# Neural-network predictions for real and hypothetical materials

Task: estimate the ML-r2SCAN with HSE06 band edges result for B vacancy in BTe [P63/mmc] (remark: further charges may be stable).
Answer: acceptor level (-/0) above Ev 0.36 eV

Q: What does ML-HSE06 give for a Cr-for-Sb substitution (Cr_Sb) in monoclinic Sb2Se3 [C2/m] (remark: further charges may be stable)?
A: The acceptor level (-/0) above Ev is 0.41 eV.

Task: estimate the ML-r2SCAN+rVV10 with HSE06 band edges result for a Pt-site vacancy (V_Pt) in rhombohedral platinum sulfide PtS2 [R-3m] (remark: further charges may be stable).
Answer: acceptor level (-/0) above Ev 1.37 eV

Q: What does ML-HSE06 give for a Na-site vacancy (V_Na) in triclinic NaCl(IO3)4 [P1] (remark: further charges may be stable)?
A: The acceptor level (-/0) above Ev is 0.58 eV.

Q: What does ML-HSE06 give for a Ge-for-P substitution (Ge_P) in orthorhombic barium phosphide BaP10 [Cmc21] (remark: further charges may be stable)?
A: The acceptor level (-/0) above Ev is 0.81 eV.

Task: estimate the ML-HSE06 result for In vacancy in Sr2InVO4 [P1] (remark: further charges may be stable).
Answer: acceptor level (-/0) above Ev 0.51 eV

Task: estimate the ML-DD-RSH-CAM result for Si on P's site in Rb3Cd21Ag3P16 [Cmm2] (remark: further charges may be stable).
Answer: acceptor level (-/0) above Ev 0.03 eV

Q: What does ML-DD-RSH-CAM give for a Li-for-Cd substitution (Li_Cd) in orthorhombic magnesium cadmium telluride MgCdTe2 [Pmn21] (remark: further charges may be stable)?
A: The acceptor level (-/0) above Ev is 0.25 eV.

Q: What does ML-HSE06 give for V on Si's site in Li2FeSiO4 [Pmn21] (remark: further charges may be stable)?
A: The acceptor level (-/0) above Ev is 2.90 eV.

Q: What does ML-r2SCAN with HSE06 band edges give for a C-for-N substitution (C_N) in hexagonal molybdenum nitride MoN2 [P63/mmc] (remark: further charges may be stable)?
A: The acceptor level (-/0) above Ev is 0.00 eV.

Task: estimate the ML-HSE06 result for a Li-for-Sr substitution (Li_Sr) in rhombohedral SrAl2Sb2O7 [R32] (remark: further charges may be stable).
Answer: acceptor level (-/0) above Ev 0.68 eV

Task: estimate the ML-HSE06 result for a Sn-site vacancy (V_Sn) in tetragonal calcium tin selenide Ca3SnSe4 [P4/mmm] (remark: further charges may be stable).
Answer: acceptor level (-/0) above Ev 0.00 eV

Q: What does ML-r2SCAN+rVV10 with HSE06 band edges give for Sb on Se's site in BaSe2 [C2/c] (remark: further charges may be stable)?
A: The acceptor level (-/0) above Ev is 1.17 eV.

Task: estimate the ML-r2SCAN+rVV10 with HSE06 band edges result for a Fe-for-W substitution (Fe_W) in hexagonal tungsten molybdenum selenide W2MoSe6 [P-6m2] (remark: further charges may be stable).
Answer: acceptor level (-/0) above Ev 0.86 eV

Q: What does ML-HSE06 give for Li on Cd's site in Cd2SnSiP4 [I-4] (remark: further charges may be stable)?
A: The acceptor level (-/0) above Ev is 0.03 eV.

Q: What does ML-r2SCAN with HSE06 band edges give for Ag vacancy in Mg2GaSi3AgS11 [C2/m] (remark: further charges may be stable)?
A: The acceptor level (-/0) above Ev is 0.56 eV.

Task: estimate the ML-r2SCAN+rVV10 with HSE06 band edges result for a Mn-for-In substitution (Mn_In) in cubic In4As3P [P-43m] (remark: further charges may be stable).
Answer: acceptor level (-/0) above Ev 0.23 eV

Task: estimate the ML-HSE06 result for the O self-interstitial (O_i) in monoclinic MgVP2O7 [P2] (remark: further charges may be stable).
Answer: acceptor level (-/0) above Ev 1.57 eV

Task: estimate the ML-r2SCAN+rVV10 with HSE06 band edges result for a Co-for-Sn substitution (Co_Sn) in orthorhombic tin sulfide SnS [Pnma] (remark: further charges may be stable).
Answer: acceptor level (-/0) above Ev 0.81 eV

Task: estimate the ML-r2SCAN with HSE06 band edges result for interstitial O in Ca2GeO4 [Pnma] (remark: further charges may be stable).
Answer: acceptor level (-/0) above Ev 2.96 eV

Task: estimate the ML-DD-RSH-CAM result for a vanadium-for-Hf substitution in monoclinic cesium copper hafnium selenide CsCuHfSe3 [P21/m] (remark: further charges may be stable).
Answer: acceptor level (-/0) above Ev 0.27 eV

Task: estimate the ML-HSE06 result for a N-for-O substitution (N_O) in orthorhombic Te2SeO7 [Pmn21] (remark: further charges may be stable).
Answer: acceptor level (-/0) above Ev 1.28 eV

Task: estimate the ML-HSE06 result for an Ag-site vacancy (V_Ag) in tetragonal silver gallium aluminum selenide Ag2GaAlSe4 [I-4] (remark: further charges may be stable).
Answer: acceptor level (-/0) above Ev 0.05 eV

Task: estimate the ML-r2SCAN+rVV10 with HSE06 band edges result for a Li-site vacancy (V_Li) in orthorhombic Li3Be3As2P [Cmcm] (remark: further charges may be stable).
Answer: acceptor level (-/0) above Ev 0.03 eV

Q: What does ML-r2SCAN+rVV10 with HSE06 band edges give for Sb on Br's site in Ce2SbS5Br [P21/c] (remark: further charges may be stable)?
A: The acceptor level (-/0) above Ev is 1.31 eV.

Task: estimate the ML-r2SCAN+rVV10 with HSE06 band edges result for the Be self-interstitial (Be_i) in orthorhombic cadmium beryllium telluride Cd2BeTe3 [Cmc21] (remark: further charges may be stable).
Answer: acceptor level (-/0) above Ev 1.92 eV

Q: What does ML-r2SCAN with HSE06 band edges give for the C self-interstitial (C_i) in hexagonal Al5C3N [P63/mmc] (remark: further charges may be stable)?
A: The acceptor level (-/0) above Ev is 1.60 eV.

Q: What does ML-DD-RSH-CAM give for a Bi-site vacancy (V_Bi) in monoclinic Zr-Ti-Ir-Bi compound ZrTiIr2Bi2 [Pm] (remark: further charges may be stable)?
A: The acceptor level (-/0) above Ev is 0.46 eV.

Q: What does ML-r2SCAN+rVV10 with HSE06 band edges give for a Te-site vacancy (V_Te) in tetragonal sodium yttrium telluride NaYTe4 [P4/nbm] (remark: further charges may be stable)?
A: The acceptor level (-/0) above Ev is 0.51 eV.

Task: estimate the ML-r2SCAN+rVV10 with HSE06 band edges result for antisite Se on the Ga sublattice (Se_Ga) in monoclinic Na2Ga2Te3Se [C2] (remark: further charges may be stable).
Answer: acceptor level (-/0) above Ev 0.99 eV

Task: estimate the ML-DD-RSH-CAM result for Te vacancy in NaTlGa2Te4 [I422] (remark: further charges may be stable).
Answer: acceptor level (-/0) above Ev 1.23 eV

Q: What does ML-r2SCAN+rVV10 with HSE06 band edges give for a F-for-S substitution (F_S) in rhombohedral tungsten sulfide WS2 [R3m] (remark: further charges may be stable)?
A: The acceptor level (-/0) above Ev is 1.33 eV.